Estimates, from a fitted model

For each compound: ML-estimated bulk modulus [GPa]; ML-estimated Young's modulus [GPa]
Na2Zn2Mo3Se9 (sodium zinc molybdenum selenide): 36.1, 46.6
HoMoFe: 121, 117
NiN6 (nickel nitride): 23.4, 47.3
SrFe2N2 (strontium iron nitride) (I4/mmm): 109, 154
FeTeO3: 68, 87
YRuP (yttrium ruthenium phosphide): 152, 192
Li2CdSi (lithium cadmium silicide): 44.8, 71
ZnTeC4O8: 18.5, 24.6
RbCo2As2 (rubidium cobalt arsenide): 48.7, 77
Sn3Se2 (tin selenide): 35.4, 44.1
Cs9Tb2Br15: 13.2, 16.5
K6Al6Zn3CdTe16: 20.6, 28.8
Ta2AlSi (tantalum aluminum silicide): 189, 265
intermetallic Al7Ca3: 61, 92
OsClO: 70, 94
Nb11O14: 231, 289
Sr2Y6Ge7O25: 128, 133
Mg0.25Co0.75O (magnesium cobalt oxide): 171, 192
As3S: 21.3, 33.2
La3Ga5O12: 138, 156
Pr4Co3O10 (praseodymium cobalt oxide): 147, 180
Cs0.83Fe1.548Co0.172Se2 (cesium iron cobalt selenide): 22.3, 30.4
BiCuTe2 (bismuth copper telluride): 40.0, 44.3
SnSiP2: 56, 85